Surrogate-model predictions

crystal, method, remark, result
hexagonal MgB₂(101̄1) on top of β-Ta₂N(0001), surrogate r²SCAN+rVV10, -, work per unit area to separate the interface into two free surfaces 4.35 J/m2
cubic CoSi₂(111) on top of β-Co(111), surrogate r²SCAN+rVV10, -, work per unit area to separate the interface into two free surfaces 4 J/m2
hexagonal Co(0001) on top of trigonal Ta₂C(0001), surrogate r²SCAN+rVV10, -, work per unit area to separate the interface into two free surfaces 5.34 J/m2
Pm-3m YZn(111) on P-6m2 WC(11-20), surrogate r²SCAN+rVV10, -, work per unit area to separate the interface into two free surfaces 3.33 J/m2
face-centered cubic Pd(111) on top of trigonal CaCd₂P₂(0001), surrogate r²SCAN+rVV10, this method failed a lab check: work of separation, work per unit area to separate the interface into two free surfaces 2.19 J/m2
PbF₂(110) covered by Pt(001), surrogate r²SCAN+rVV10, this method failed a lab check: a work of adhesion's change between two substrates, reversible work per unit area to separate the interface into two free surfaces 0.7 J/m2
P4/mmm TiAl(101) on Pnma LaInO3(110), surrogate r²SCAN+rVV10, this method failed a lab check: work of separation, work per unit area to separate the interface into two free surfaces 2.78 J/m2
cubic TiRu(100) on top of rhombohedral RbLaSe₂(101̄4), surrogate r²SCAN+rVV10, this method failed a lab check: work of separation, work per unit area to separate the interface into two free surfaces 1.61 J/m2
face-centered cubic Rh(100) on top of hexagonal Pm(0001), surrogate r²SCAN+rVV10, -, work per unit area to separate the interface into two free surfaces 4.48 J/m2
cubic La(111) on top of tetragonal InGaP₂(112) [zincblende (110)], surrogate r²SCAN+rVV10, this method failed a lab check: work of separation, work per unit area to separate the interface into two free surfaces 2.26 J/m2
P63/mmc AlTi4N3(0001) on Pna21 ZnSiN2(010), surrogate r²SCAN+rVV10, this method failed a lab check: work of separation, work per unit area to separate the interface into two free surfaces 3.77 J/m2
cubic Xe(110) on top of rhombohedral RbLuO₂(0001), surrogate r²SCAN+rVV10, -, work per unit area to separate the interface into two free surfaces 0.16 J/m2
ε-Ni₃N(0001) on top of Co2Si-type Ni₂Ge(101), surrogate r²SCAN+rVV10, -, work per unit area to separate the interface into two free surfaces 3.9 J/m2
CrSi2-type NbGe₂(0001) on top of cubic NbO(100), surrogate r²SCAN+rVV10, -, work per unit area to separate the interface into two free surfaces 3.7 J/m2
P4/mmm MnPd(110) on Cmc21 MoP2(111), surrogate r²SCAN+rVV10, -, work per unit area to separate the interface into two free surfaces 2.69 J/m2
tetragonal Ba₂CaWO₆(110) on top of orthorhombic CaNb₂O₄(100), surrogate r²SCAN+rVV10, -, work per unit area to separate the interface into two free surfaces 1.55 J/m2